ML estimates for possibly hypothetical materials (not first-principles results):

Calculations on MgS0.75Se0.125Te0.125/Al0.0625Ga0.9375As on Zn0.625Cd0.375Se(001) with ML-HSE06+SOC (remark: this method failed a lab check) yield an electron barrier from the first layer into the second of -0.67 eV. With ML-r²SCAN+U, we obtain for Ba13Mn8O30 in P-1 a bulk modulus of 90 GPa. Calculations on bilayer PdI2O6 with ML-r²SCAN+rVV10 (remark: this method failed a lab check) yield a work of separation of 0.803 J/m². Calculations on a V_{Cu}^{×} center in Cu2GeHgSSe3 in Cm (copper-rich environment) with ML-r²SCAN yield a formation energy of 0.32 eV. Calculations on Mn3Mg2RuO3 in P-3m1 with ML-r²SCAN+rVV10 yield a shear modulus of 87 GPa. With ML-r²SCAN+rVV10, we obtain for a (10-10) slab of Gd5Sb3 in P63/mcm a work function of 3.74 eV. Calculations on an In_{Be} center in Be2CuInSe4 in Pm with ML-HSE06 (remark: further charges may be stable) yield a transition level above valence band (+1/0) of 1.17 eV. Calculations on a-SiO2/(La,Ba)Ox/a-HfO2 (La:Ba = 50:50 in the interlayer) with ML-r²SCAN (remark: a learned potential made the glass; this method failed a lab check; the HfO2 is largely crystalline) yield a threshold shift of -1.065 V. With ML-r²SCAN, we obtain for Er4Ge12LiNi2 in P42/mnm a shear modulus of 53 GPa. Calculations on Si0.86Zr0.14OxNy glass (N/(N+O) = 0.6) with ML-r²SCAN+rVV10 (remark: a learned potential made the glass) yield a formation energy of -1.83 eV/atom. With ML-r²SCAN, we obtain for LaSbSi in Cmcm an estimated band gap of 0.00 eV. With ML-r²SCAN, we obtain for an isolated Zn solute atom in α-tungsten a heat of solution from its element of 1.23 eV. With ML-r²SCAN+U, we obtain for Cs2O4SiSn in Pna21 an estimated band gap of 3.57 eV. With ML-r²SCAN, we obtain for a (0001) slab of Al11GaS17 in P63/mmc an ionization energy of 6.09 eV. With ML-HSE06, we obtain for As2Ba2Be2Mg2Mn2Te5 in I-4m2 an estimated band gap of 1.47 eV. With ML-HSE06, we obtain for Ba3Al2Se6 in C2/c an estimated band gap of 3.47 eV.